Approximate values: calculated results with some random noise added.

The metastable transition level ε(−1/0) measured from the VBM that approximate HSE assigns to interstitial H in HfO2 (Pca21) is 2.31 eV.
According to approximate HSE, the binding energy Eb for neutral defects (energy cost of separating the pair) for the (Li_Mg + Li_Mg) complex in rocksalt MgO equals 0.32 eV.
For reference, the approximate HSE06 with spin–orbit coupling VBM of the first layer relative to the second layer for the Al0.6875In0.3125P/AlP0.625As0.375 heterojunction on a (001) GaAs substrate is about 0.25 eV.
If you need the bulk-to-interface segregation energy ΔE_seg (Si0.75Ge0.25 bulk reference) for Si0.75Ge0.25 on (110) Si with S substitution for either Ge or Si at the interface (1.19×10¹⁴ per cm²) (remark: the alloy is an ordered stand-in), approximate HSE gives about 0.04 eV.
[approximate HSE06 with spin–orbit coupling] The CBM of the second layer relative to the first layer for the Ga0.1875Al0.8125As/Ga0.5625In0.4375As heterojunction on a (001) GaAs substrate is about -0.5 eV.
If you need the binding energy Eb for (V_O-V_O)[0] formed from V_O[0] + V_O[0] (energy cost of separating the pair) for the (V_O + V_O) complex in cuprite Cu2O, approximate r²SCAN gives about 0.02 eV.
Approximate HSE transition level ε(0/+1) measured down from the CBM for Mg on Sc's site next to a vacancy of Sc in cubic Sc2O3 (Ia-3) (remark: Mg_Sc–v_Sc(+1) can rearrange into a lower defect; the host may rearrange around Mg_Sc–v_Sc(+1)): about 4.79 eV.
For Ge interstitial migration in cuprite Cu2O (Pn-3m, q=0) (remark: The lowest form's or the saddle's largest moves, in the smaller cell and then in HSE06, add up to over 0.8 Å, so HSE06's value is less sure), we find the approximate r²SCAN energy barrier for three-dimensional migration to be about 1.1 eV.
For the (As_C + V_C) complex in diamond (C), approximate HSE gives the binding energy Eb for n-type limit, EF = Ec (energy cost of separating the pair) as 10.7 eV.
Approximate HSE | O vacancy in ZrSiO4 (I41/amd) | metastable transition level ε(+1/+2) measured down from the CBM | 2.56 eV
Modelling a-Ta0.8La0.2O2.3 on top of 4H-SiC (remark: a learned potential made the glass) with approximate r2SCAN with hybrid band edges, one finds that the valence band discontinuity (barrier for holes) is about 1.6 eV.
Using approximate r2SCAN+rVV10 with HSE06 band edges, we find that the VBM of the film relative to the substrate for R-3m Sr3P2O8(0001) on C2/c CaAl4O7(100) is about 0.4 eV.
For a system consisting of Hf on Zr's site next to N on O's site in monoclinic ZrO2 (P21/c) (remark: Hf_Zr–N_O(+5) may not be converged), the approximate HSE transition level ε(+4/+5) measured from the VBM is 1.22 eV.
Method: approximate HSE; property: binding energy Eb for (Al_Si-N_O)[−2] formed from Al_Si[−1] + N_O[−1] (energy cost of separating the pair); structure: Al on Si's site next to N on O's site in ZrSiO4 (I41/amd); value: about -1.30 eV.
In the case of the point defect As_N in wurtzite GaN (P63mc), the transition level ε(0/+1) measured down from the CBM from approximate HSE is about 2.69 eV.
As for the (N_O + Sr_Hf) complex in HfZrO4 (Pc, an ordered alloy), the binding energy Eb for (N_O-Sr_Hf)[+1] formed from N_O[+3] + Sr_Hf[−2] (energy cost of separating the pair) with approximate PBE0 comes out at 1.45 eV.
Approximate HSE | the (Al_Hf + Nb_Hf) complex in monoclinic HfO2 (P21/c) | binding energy Eb for (Al_Hf-Nb_Hf)[−1] formed from Al_Hf[−1] + Nb_Hf[0] (energy cost of separating the pair) | about 0.15 eV
The short answer is that the approximate r2SCAN+rVV10 work of separation for Ga2AsP(100) (P-4m2) [zincblende (110)]/YCrO3(001) (Pnma) is 2.05 J m-2.
